crystal & method & valence-band offset (ScF3 minus CeO2) [eV] \\
\hline
ScF3 (100)/CeO2 (111) interface & ML-r2SCAN+rVV10 with HSE06 band edges & -2.69 \\